Compound & Symmetry & Method & Reflectance at 550 nm [%] \\
\hline
BaGa5O8 & F-43m & ML-r²SCAN & 5.1 \\
V5Pt4P4 & I4/m & ML-r²SCAN & 52.5 \\
YCaZn4 & P6/mmm & ML-r²SCAN & 54.9 \\
BaPd3 & R-3m & ML-r²SCAN & 50.7 \\
Sr2V4As3 & I-4m2 & ML-r²SCAN & 40.0 \\
Ni3RuSi2 & P2_1/m & ML-r²SCAN & 51.2 \\
ScMgCo4Al2 & P4/mmm & ML-r²SCAN & 52.5 \\
Pr5Mg3Ti2S6O9 & Pnma & ML-r²SCAN+U & 21.0 \\